## Zn5Al2S8 (I-4m2)
ML-r2SCAN results
electronic permittivity: 5.1

## rhombohedral Na5Li3Br8 (R-3m)
ML-r2SCAN and HSE06 results
static permittivity: 10

## triclinic BaLa3Y2ScHfO12 (P-1)
ML-r2SCAN results
energy of formation: -3.7 eV/atom

## tetragonal KCu4Se3(102) slab (P4/mmm)
ML-r2SCAN results
work function: 4.4 eV